A fitted model's guesses for materials that may not exist (not calculations)

ML-hybrid DFT (HSE06) run on HfGeSi2O7 (C2), Nb on Hf's site (remark: further charges may be stable) finished: E(+/0) - E_VBM = 2.05 eV
ML-r2SCAN with HSE06 band edges run on YRh₅ contact on BP(110) (remark: this method failed a lab check) finished: Schottky barrier to the conduction band = 1.38 eV
ML-r2SCAN+rVV10 with HSE06 band edges run on Ru(0001) in contact with rock salt-structured NaF(110) finished: Schottky barrier to the conduction band = 3.56 eV
ML-DD-RSH-CAM run on SrSnF₆ (No. 148), Ni substituting for Sn (remark: further charges may be stable) finished: E(+/0) - E_VBM = 2.91 eV
ML-DFT (r2SCAN) run on DyPt₄In (No. 216) finished: rigidity modulus = 59 GPa
ML-r2SCAN+rVV10 run on HgAs₂Se₂ (No. 164), (0001) face finished: surface energy per unit area = 0.19 J/m^2
ML-r2SCAN+rVV10 run on amorphous Pt48Ca34Si18 oxide (remark: a learned potential made the glass) finished: formation energy = -2.26 eV/atom
ML-r2SCAN+rVV10 with HSE06 band edges run on δ-NbN(100)/SiO₂(101) [I-42d] contact (remark: this method failed a lab check) finished: Schottky barrier to the conduction band = 2.99 eV